A fitted model's guesses for known or invented materials (not calculations).

hexagonal CaPd2Hf3 (space group P6/mmm) by ML-r2SCAN meta-GGA => electron-phonon resistivity at 300 K 54 μΩ·cm